Machine-learning estimates, not calculations

Compound  Space group  System  Method  Result
SiC  F-43m  W migration by the interstitial mechanism, 3C, charge +4  surrogate r2SCAN  hopping barrier for long-range diffusion 2.47 eV
In2O3  Ia-3  interstitial Sb atoms in the -1 charge state, bixbyite  ML-r2SCAN  migration barrier 1.25 eV
GaSb  F-43m  interstitially diffusing Ta in the +1 charge state, zinc-blende  ML-r2SCAN  activation energy for migration 1.46 eV
CaF2  Fm-3m  Si_Ca–V_Ca pair, q = 0, fluorite-type  surrogate r2SCAN  rate-limiting migration barrier 2.02 eV
BN  F-43m  chromium migration by the interstitial mechanism, zinc-blende, charge 0  ML-estimated r2SCAN  migration barrier 2.35 eV